Predictions of a model fitted to DFT for real and hypothetical materials.

With ML-HSE, we obtain for MgInPTe in No. 160 an estimated band gap of 1.49 eV. Calculations on La₂ScCu₃Ni in No. 12 with ML-HSE yield an estimated band gap of 0.00 eV. With ML-HSE, we obtain for Bi23CuAl8O48 in P1 an estimated band gap of 1.70 eV. Calculations on Ca₃Ho₂Sc₄Te₁₂ in No. 111 with ML-HSE (remark: 4f levels left out) yield an estimated band gap of 1.10 eV. Calculations on CaCd2Sb2 in P-3m1 with ML-HSE yield an estimated band gap of 0.77 eV. With ML-HSE, we obtain for RbAg₃Br₆ in No. 1 an estimated band gap of 0.34 eV. Calculations on ScAsSe3 in R3m with ML-DD-RSH-CAM with spin-orbit coupling yield an estimated band gap of 1.16 eV. Calculations on Ta₂Fe₃Rh₂Se₄S₈ in No. 12 with ML-HSE yield an estimated band gap of 0.23 eV. Calculations on K4(CN)I3 in Cm with ML-HSE yield an estimated band gap of 5.20 eV. With an ML model of an optimally tuned hybrid with spin-orbit coupling, we obtain for MgGaAt5 in P-4m2 an estimated band gap of 2.04 eV. Calculations on lanthanum oxysulphide in No. 12 with ML-DD-RSH-CAM with spin-orbit coupling yield an estimated band gap of 4.92 eV. Calculations on Mg₁₃Pt₂ in No. 2 with ML-HSE yield an estimated band gap of 0.00 eV. With ML-HSE, we obtain for Ba₃Na₇O₁₃Cl in No. 2 an estimated band gap of 3.71 eV. With ML-HSE, we obtain for Sc2ZrC2 in P-3m1 an estimated band gap of 0.00 eV. With ML-HSE, we obtain for CsNaBiCl5 in C2/c an estimated band gap of 4.30 eV. With ML-HSE, we obtain for Ba₆Tl₂CN in No. 14 an estimated band gap of 0.00 eV. Calculations on BP3N6 in C2 with ML-evGW0 yield an estimated band gap of 5.83 eV. Calculations on RbHgF₂ in No. 6 with ML-HSE yield an estimated band gap of 3.35 eV. Calculations on Mn2C8O8N12H20BrF3 in P1 with ML-HSE06+D3 yield an estimated band gap of 3.25 eV. Calculations on Ca₂SnBr₆ in No. 162 with ML-HSE yield an estimated band gap of 3.95 eV. With ML-HSE, we obtain for Ag₂Cr₂SbS₆ in No. 12 an estimated band gap of 1.07 eV. With ML-HSEsol, we obtain for CaTi₄Te₃ in No. 140 an estimated band gap of 0.00 eV. With ML-HSE, we obtain for Sr₂SnGe₃(PO₄)₆ in No. 9 an estimated band gap of 5.56 eV. Calculations on C₃H₅F₅N₂O₂V₂ in No. 4 with ML-HSE yield an estimated band gap of 3.51 eV.